# Machine-learning estimates for known or invented materials (not simulated directly)

We ran ML-DFT (r2SCAN) on Al6 Ca1 La3 Zn2 (P-1) and found that its σ_abs/V for a small spherical nanoparticle in water at λ = 700–1350 nm is 4.19 μm²/μm³.
When Rh3 Y2 Zn1 (R-3m) is calculated with ML-DFT (r2SCAN), the σ_abs/V for a small spherical nanoparticle in water at λ = 700–1350 nm is 4.75 μm²/μm³.